{"compound": "rhombohedral Ti₂GeC", "space_group": "R3̄m", "system": "neutral Ti vacancy defect (VTi), in the titanium-rich limit", "method": "ML-r2SCAN meta-GGA", "defect formation enthalpy ΔH_f [eV]": 4.6}
{"compound": "RaGaF5", "space_group": "C2/c", "method": "ML-r2SCAN meta-GGA", "hole mass [m0]": 10}
{"compound": "Ga₂AsSb(001) with an Er₃Si₅ overlayer", "method": "ML-r2SCAN meta-GGA", "interfacial energy [J m⁻²]": 0.2}
{"compound": "tetragonal Ba₂₁Zn₁₄CrAg₇W₇", "space_group": "P4/mmm", "method": "ML-r2SCAN meta-GGA", "K_0 [GPa]": 27}
{"compound": "rhombohedral PtAu₂Sn₃", "space_group": "R3̄c", "method": "ML-r2SCAN meta-GGA", "G-modulus [GPa]": 28}
{"compound": "tetragonal TiRh₂Pd", "space_group": "P4/mmm", "method": "ML-DFT (PBEsol)", "electron-phonon resistivity at 300 K [uOhm cm]": 12}
{"compound": "Ca3Al2Ga2", "space_group": "Immm", "system": "Al and Ga on each other's sites, charge: 0", "method": "ML-r2SCAN meta-GGA", "energy cost of swapping two nearby atoms [eV]": 0.1}
{"compound": "tetragonal calcium thiogallate", "space_group": "P4₁22", "method": "ML-HSE06 hybrid DFT", "estimated electronic band gap [eV]": 2.3}
{"compound": "triclinic Bi₂(HVO₃)₃", "space_group": "P1̄", "method": "ML-r2SCAN meta-GGA", "average electron effective mass [m0]": 5}
{"compound": "Cd0.5Mg0.5Te/Hg0.6875Mg0.3125Te on CdTe(001)", "method": "ML-HSE06 + spin-orbit coupling", "remark": "this method failed a lab check", "VBO (Cd₀.₅Mg₀.₅Te − Hg₀.₆₈₇₅Mg₀.₃₁₂₅Te) [eV]": -0.5}
{"compound": "cubic NaAlGe", "space_group": "F4̄3m", "system": "calculated at 300 K", "method": "ML-r2SCAN meta-GGA", "phonon thermal conductivity of the isotopically pure crystal [W/mK]": 8}
{"compound": "trigonal MgHfTe₂Br₂", "space_group": "P3̄m1", "method": "ML-r²SCAN+D4", "G-modulus [GPa]": 13}
{"compound": "NaInSe2", "space_group": "I41/amd", "method": "ML-HSE06 hybrid DFT", "estimated electronic band gap [eV]": 1.2}
{"compound": "monoclinic NbRuO₄", "space_group": "P2₁/c", "method": "ML-r²SCAN+U", "average electron effective mass [m0]": 1.5}
{"compound": "tetragonal Cd₂PCl", "space_group": "P4̄m2", "method": "ML-HSE06 hybrid DFT", "high-frequency dielectric constant": 5.4}
{"compound": "gallium oxide (100) (C2/m)/zirconia(001) (P4₂/nmc) interface", "method": "ML-r²SCAN+rVV10 with HSE06 band edges", "VBO (Ga₂O₃ − ZrO₂) [eV]": 0.7}
{"compound": "hexagonal NaTi₂TlV₂S₈", "space_group": "P6̄", "method": "ML-HSE06+D3", "estimated electronic band gap [eV]": 0.9}
{"compound": "amorphous Ta96Y4 oxide", "method": "ML-r²SCAN+rVV10", "remark": "a learned potential made the glass", "Young's modulus [GPa]": 92}
{"compound": "monoclinic Ba₂SnTe₄", "space_group": "P2₁/m", "system": "(010) facet", "method": "ML-r²SCAN+rVV10", "specific surface energy [J m⁻²]": 0.3}
{"compound": "hexagonal carbon", "space_group": "P6₃/mmc", "system": "dilute substitutional B impurity (BC)", "method": "ML-r²SCAN+rVV10", "solution energy referenced to the solute's elemental chemical potential [eV]": 1.0}
{"compound": "amorphous In–K–As (77 at.% In, 4 at.% K and 19 at.% As)", "method": "ML-r2SCAN meta-GGA", "remark": "a learned potential made the glass", "low-frequency dielectric constant": 26}
{"compound": "Al0.8125Ga0.1875As0.125P0.875/In0.5Al0.5As0.25P0.75 on AlP(110)", "method": "ML-HSE06 + spin-orbit coupling", "remark": "this method failed a lab check", "CBO (In₀.₅Al₀.₅As₀.₂₅P₀.₇₅ − Al₀.₈₁₂₅Ga₀.₁₈₇₅As₀.₁₂₅P₀.₈₇₅) [eV]": -0.1}
{"compound": "tetragonal Sr₁₀MnIr₄O₂₀", "space_group": "I4/mmm", "system": "neutral O vacancy defect (VO), in the oxygen-rich limit", "method": "ML-r2SCAN meta-GGA", "defect formation enthalpy ΔH_f [eV]": 3.0}
{"compound": "monoclinic lanthanum borate", "space_group": "P2₁/m", "method": "ML-r2SCAN meta-GGA", "G-modulus [GPa]": 42}